Estimates, from a fitted model

For each compound: ML-estimated transverse sound velocity [km/s]; ML-estimated Young's modulus [GPa]; ML-estimated thermal conductivity [W/(m K)]
zirconium gallium copper selenide Zr$_{3}$GaCuSe$_{11}$ | 2.03 55 1.33
cesium thulium oxide CsTmO$_{2}$ | 2.49 123 2.11
scandium bismuth oxide Sc$_{3}$Bi$_{5}$O$_{12}$ | 2.40 109 1.60
Sb$_{5}$BrO$_{10}$ | 2.68 99 3.05
sodium cobalt phosphide Na$_{5}$Co$_{19}$P$_{12}$ (P$\bar{6}$2m, #189) | 3.54 192 8.3
terbium thallium selenide TbTlSe$_{2}$ | 1.82 59 1.08
intermetallic Eu$_{21}$Mn$_{4}$Bi$_{18}$ | 1.60 52 1.26
RbBi3S3I4 | 1.33 25.9 0.423